According to ML-r2SCAN meta-GGA, hafnium tin oxide (Hf8SnO) [No. 20] has a predicted band gap of 0.00 eV.
At the ML-r2SCAN+rVV10 level, Ru(0001) on OsO2(101) (rutile structure) (remark: this method failed a lab check) shows a work of separation of 3.08 J/m².
At the ML-r2SCAN+rVV10 with HSE06 band edges level, a film of V (110) on LaInO3 (100) shows an electron barrier of 0.55 eV.
At the ML-r2SCAN+U+rVV10 level, the (100) face of sodium lithium actinium oxide (Na2Li3Ac5O10) [No. 59] shows an ionization potential of 4.24 eV.
According to ML-r2SCAN meta-GGA, amorphous SiO2/HfO2 with a mixed-oxide dipole layer (75% Sr, 25% Ge) (remark: a learned potential made the glass; this method failed a lab check; the HfO2 is largely crystalline) has a threshold shift of -0.923 V.
At the ML model of the study of a defect (r2SCAN, against HSE06's band edges, with one trapped carrier's self-interaction removed) level, a Sb_Al center in sodium aluminum oxide (Na3AlO3) [No. 113] (remark: further charges may be stable) shows a defect's formation energy in mid-gap, under the growth that favours it of 1.18 eV.
At the ML-r2SCAN meta-GGA level, the (10-1) face of NiRh3Ga2 intermetallic [No. 12] shows a surface energy of 1.93 J/m².
At the ML-r2SCAN meta-GGA level, the (120) face of KNaCu2TeS [No. 59] shows a surface energy of 0.26 J/m².
At the ML-r2SCAN meta-GGA level, a ScCu2Ga/GaN (10-10) Schottky contact shows an interface energy of 0.01 J/m².
At the ML-r2SCAN+U level, Na2NiRhF8 [P21/c] (at 300 K) shows an isotopically pure lattice thermal conductivity of 1.71 W/(m K).
According to ML-r2SCAN+rVV10, a film of K (110) on anatase-structured TiO2 (001) (remark: this method failed a lab check) has a work of separation of 1.10 J/m².
According to ML-HSE06 + SOC, In0.1875Al0.0625Ga0.75As/AlAs0.75P0.25, pseudomorphic on GaAs(001) (remark: this method failed a lab check) has a hole barrier from the first layer into the second of 0.71 eV.
According to an ML model of a learned potential, amorphous Si13As18Te15Se54 (at.%) has a density of 4.01 g/cm³.
At the ML-r2SCAN meta-GGA level, rhodium tin sulfide (RhSn4S8) [No. 166] shows a predicted band gap of 0.00 eV.
According to ML-r2SCAN meta-GGA, the (101) face of Ti4VCo3 intermetallic [No. 139] has a surface energy of 2.54 J/m².
At the ML-r2SCAN meta-GGA level, AgBiSeS [No. 2] shows an energy of formation of -0.31 eV per atom.